These calculated values have been blurred a little, so none is exact.

Going by approximate r2SCAN with HSE06 band edges, the electron barrier for GdSi2 deposited on CdSe (0001) (remark: this method failed its lab check; 4f levels left out) should be about -0.08 eV.
Density functional theory with approximate r2SCAN with HSE06 band edges puts the electron barrier for YB2 deposited on O-terminated diamond (100) (remark: this method failed its lab check) at 4.89 eV.
System: PtSn deposited on GaN (0001) (remark: this method failed its lab check); functional: approximate r2SCAN with HSE06 band edges; electron barrier: 1.45 eV.
Method: approximate r2SCAN+rVV10 with HSE06 band edges; property: electron barrier; structure: P63/mmc AuSn(10-11) on F-43m InP(110) (remark: this method failed a lab check: a barrier's change between two metals on one substrate); value: about 0.6 eV.
The approximate r2SCAN+rVV10 with HSE06 band edges functional places the electron barrier for P63/mmc Ti2AlC(0001) on Pnma SrCaGe(001) (remark: this method failed a lab check: a barrier's change between two metals on one substrate) at about 0.23 eV.
Approximate r2SCAN+rVV10 with HSE06 band edges predicts the electron barrier for Cu(001) on Si3N4(0001) (α-silicon nitride structure) to be about 3.61 eV.
The approximate r2SCAN with hybrid band edges result for the electron barrier of the Si–a-Y0.9Al0.1O1.5 interface (remark: a learned potential made the glass; this method failed its lab check) is 1.6 eV.
Turning to a trigonal Sc2C (10-10)/monoclinic YTaO4 (001) stack (remark: this method failed a lab check: a barrier's change between two metals on one substrate), the approximate r2SCAN+rVV10 with HSE06 band edges electron barrier amounts to 0.8 eV.
System: V3Si deposited on Ga2AsSb (001) (remark: this method failed a lab check: a barrier's change between two contacts on one III–V crystal; this method failed a lab check: a barrier's change between two nitrides or other such compounds on Si or Ge); functional: approximate r2SCAN with HSE06 band edges; electron barrier: about 0.14 eV.
Next is V3Ge deposited on Si (110), where approximate r2SCAN with HSE06 band edges puts the electron barrier at 0.27 eV.
Within approximate r2SCAN with HSE06 band edges, the electron barrier for VIr deposited on diamond (100) (remark: this method failed its lab check) comes to about 3.77 eV.
If you need the electron barrier for a cubic V (111)/orthorhombic GeS (100) stack (remark: this method failed a lab check: a barrier's change between two metals on one substrate), approximate r2SCAN+rVV10 with HSE06 band edges gives 0.98 eV.
Note that the approximate r2SCAN+rVV10 with HSE06 band edges electron barrier for 1L-BiOI in contact with IrO2 (110) (remark: the sheet didn't stay whole; this method failed a lab check: a barrier's change between two contacts, against spectra) is -0.01 eV.
Approximate r2SCAN with HSE06 band edges electron barrier for Ti3AlC2 deposited on ZnSe (110) (remark: this method failed its lab check): about 0.70 eV.
In the approximate r2SCAN+rVV10 with HSE06 band edges description of a film of Y (0001) on YOF (0001), the electron barrier is 1.6 eV.
Approximate r2SCAN+rVV10 with HSE06 band edges | a cubic PrMg2 (100)/orthorhombic BaCu4S3 (021) stack (remark: this method failed a lab check: a barrier's change between two metals on one substrate; 4f levels left out) | electron barrier | 0.2 eV
